Machine-learning estimates for materials that may not exist (not first-principles results)

When IrTe₈I₅ (P1̄, No. 2) (calculated at 300 K) is calculated with ML-r2SCAN+rVV10, the isochoric heat capacity is 1.13 MJ/(m³ K). When Tl₂Pd₂O₇ (Fmmm, No. 69) (calculated at 300 K) is calculated with ML-r2SCAN+U, the isochoric heat capacity is 2.68 MJ/(m³ K). When La₂Mo₃O₁₂ (Pba2, No. 32) (calculated at 300 K) is calculated with ML-r2SCAN, the isochoric heat capacity is 1.80 MJ/(m³ K). We ran ML-r2SCAN+U on CdMgCr(PO₄)₂ (P1̄, No. 2) (calculated at 300 K) and found that its isochoric heat capacity is 2.47 MJ/(m³ K).